| Formula | Space group | Method | Formation energy [eV per atom] |
|---|---|---|---|
| Sc7Ti3Al8Re7 | P-3c1 | ML-r2SCAN meta-GGA | -0.46 |
| MnRhZn6 | P-6m2 | ML-r2SCAN meta-GGA | -0.21 |
| Ba3Ra21In2Pd2Pt6Se6 | P3m1 | ML-r²SCAN+rVV10 | -1.02 |
| LiI | P-3m1 | ML-HSE06+D3 | -1.34 |
| K3Sc3ThS8 | R-3m | ML-r²SCAN+rVV10 | -2.08 |
| Ac2Zr2CoNiBi2 | P4/nmm | ML-r2SCAN meta-GGA | -0.57 |
| DyPoBr | Pmmn | ML-r²SCAN+rVV10 | -1.68 |
| CaSe2O5 | Pbca | ML-HSE06 hybrid DFT | -1.47 |
| HfNb2IrC2 | P63/mmc | ML-r2SCAN meta-GGA | -0.72 |
| Rb2CuVO4 | F-43m | ML-r2SCAN meta-GGA | -2.01 |
| LiMgAl3P4 | Pmn21 | ML-r²SCANh | -0.79 |
| K3NaFeWO8 | P2/c | ML-r²SCAN+U | -1.83 |
| Tm6Pd2Si | Immm | ML-r2SCAN meta-GGA | -0.65 |
| Ag3MgCo7 | Cmcm | ML-r2SCAN meta-GGA | 0.16 |
| CuTiIr | Pnma | ML-r2SCAN meta-GGA | -0.56 |
| Li4RhH4 | I4/m | ML-DFT (PBEsol) | -0.38 |